At the ML-r²SCAN level, tetragonal C2 N3 O10 Sc10 Y10 [I4/mmm] shows a total density of states (TDOS) at EF of 0.362 per eV per atom.